Learned estimates of DFT results (not simulated directly):

ML-r2SCAN meta-GGA gives intermetallic Sc3RhGa2 (P4/mmm) a resistivity times mean free path of 17.1 ×10⁻¹⁶ Ω m². ML-r2SCAN meta-GGA predicts that intermetallic MnFeAl4 (P4/mmm) has a resistivity times mean free path of 32.7 ×10⁻¹⁶ Ω m². ML-r2SCAN meta-GGA predicts that In10Ga8Ag12Sn5Au6 (P3m1) has a resistivity times mean free path of 14.2 ×10⁻¹⁶ Ω m². ML-r2SCAN meta-GGA gives intermetallic Zn3Ru2Cu (Fddd) a resistivity times mean free path of 16.6 ×10⁻¹⁶ Ω m². ML-r2SCAN meta-GGA predicts that intermetallic La14MgSn (P4/mmm) has a resistivity times mean free path of 21.7 ×10⁻¹⁶ Ω m². ML-r2SCAN meta-GGA predicts that K2HoTl3Zn (P63/mmc) has a resistivity times mean free path of 54.4 ×10⁻¹⁶ Ω m². ML-r2SCAN meta-GGA gives Ti5F2S (Pbam) a resistivity times mean free path of 28.6 ×10⁻¹⁶ Ω m². ML-r2SCAN meta-GGA predicts that the strontium iron phosphide SrFe2P (Cmcm) has a resistivity times mean free path of 39.0 ×10⁻¹⁶ Ω m². ML-r2SCAN meta-GGA predicts that CaAu6Al (P4/mmm) has a resistivity times mean free path of 14.2 ×10⁻¹⁶ Ω m². ML-r2SCAN meta-GGA gives the molybdenum manganese rhodium silicide MoMnRhSi (F-43m) a resistivity times mean free path of 24.1 ×10⁻¹⁶ Ω m². ML-r2SCAN meta-GGA predicts that the yttrium iridium oxide Y5Ir4O (P4/mmm) has a resistivity times mean free path of 21.0 ×10⁻¹⁶ Ω m². ML-r2SCAN meta-GGA predicts that intermetallic CaMg2Ga8 (C2/m) has a resistivity times mean free path of 14.6 ×10⁻¹⁶ Ω m². ML-r2SCAN meta-GGA predicts that AlV3Fe2CoAu2 (P-1) has a resistivity times mean free path of 20.2 ×10⁻¹⁶ Ω m². ML-r2SCAN meta-GGA predicts that intermetallic La3Zn2Ga3 (Cmcm) has a resistivity times mean free path of 74 ×10⁻¹⁶ Ω m². ML-r2SCAN meta-GGA gives IrP4 (C2/m) a resistivity times mean free path of 28.6 ×10⁻¹⁶ Ω m². ML-r2SCAN meta-GGA gives intermetallic ZnCu3Ag3Pd5 (Cmmm) a resistivity times mean free path of 12.8 ×10⁻¹⁶ Ω m². ML-r2SCAN meta-GGA gives the yttrium uranium copper telluride Y3U3CuTe2 (P-62m) a resistivity times mean free path of 41.9 ×10⁻¹⁶ Ω m². ML-r2SCAN meta-GGA predicts that intermetallic Rh2Pt3Sc (P4/mmm) has a resistivity times mean free path of 8.3 ×10⁻¹⁶ Ω m². ML-r2SCAN meta-GGA gives intermetallic Ca5GaPb3 (P6_3/mcm) a resistivity times mean free path of 29.6 ×10⁻¹⁶ Ω m². ML-r2SCAN meta-GGA gives V2BiSn3 (Ia-3) a resistivity times mean free path of 39.3 ×10⁻¹⁶ Ω m². ML-r2SCAN meta-GGA gives Hf4AlC2Sb (P-6m2) a resistivity times mean free path of 16.3 ×10⁻¹⁶ Ω m². ML-r2SCAN meta-GGA gives Tm3Cu7Ge4Ir9 (Immm) a resistivity times mean free path of 21.5 ×10⁻¹⁶ Ω m². ML-r2SCAN+rVV10 gives Y8Si3BiTe3 (R-3m) a resistivity times mean free path of 49.3 ×10⁻¹⁶ Ω m². ML-r2SCAN meta-GGA predicts that BaRh3P3 (C2/m) has a resistivity times mean free path of 24.8 ×10⁻¹⁶ Ω m².